These calculated values have been blurred a little, so none is exact

ferroelectric orthorhombic hafnium dioxide, (Ta_Hf + Y_Hf) complex
functional: approximate HSE06 hybrid DFT
E_CBM - E(+1/0): 5.61 eV